* rhombohedral Ga2(CN2)3 (R-3c): ML-DFT-r2SCAN isotopically pure average lattice thermal conductivity at room temperature (r2SCAN, BTE) 5.9 W/(m K)
* interface of KxNa1−xNbO3 (x = 0.5) with PbTiO3, (001) orientation, at the in-plane lattice constant of SrTiO3: an ML model of a dielectric-dependent hybrid + spin-orbit coupling (remark: this method failed a lab check) barrier height for holes going from K0.5Na0.5NbO3 to PbTiO3 -1.17 eV
* cubic Cu(111) with a tetragonal In(001) overlayer, coincidence cell 3: ML-r2SCAN+rVV10 (remark: this method failed a lab check) ideal work of separation 2.06 J m⁻²
* SiO2(001) (P4_12_12) on top of rhombohedral CdCl2(0001): ML-r2SCAN+rVV10 with HSE06 band edges barrier height for holes going from SiO2 to CdCl2 -0.51 eV
* orthorhombic Rh2WO6 (Pmma): ML-r2SCAN+U predicted bandgap energy 0.12 eV
* tetragonal YMn2Si2 (I4/mmm): ML-DFT-PBEsol bulk modulus K 144 GPa
* cubic cadmium(II) selenide (CdSe) (F-43m): ML-r2SCAN+rVV10 isotopically pure average lattice thermal conductivity at room temperature (r2SCAN, BTE) 7.2 W/(m K)
* amorphous Y0.9Sc0.1O1.5 in contact with GaN: ML-r2SCAN with hybrid band edges (remark: a learned potential made the glass; this method failed a lab check) conduction band offset (Y0.9Sc0.1O1.5 minus GaN) 1.38 eV
* Al5B12 (P6/mmm), (20-21) surface: ML-DFT-r2SCAN γ_surf 1.76 J m⁻²
* cubic Mg4Si3CF24 (Pn-3): ML-DFT-r2SCAN optical dielectric constant calculated with r2SCAN 1.86
* Tl(0001)/NaTaO3(001) interface: ML-r2SCAN+rVV10 with HSE06 band edges n-type Schottky barrier height 0.10 eV
* monoclinic Na3Tm2InSe6 (C2/m), substitutional magnesium impurity at the sodium site (Mg_Na): ML-DFT-HSE06 (remark: further charges may be stable; 4f levels left out) (+1/0) thermodynamic transition level above the valence band edge 2.15 eV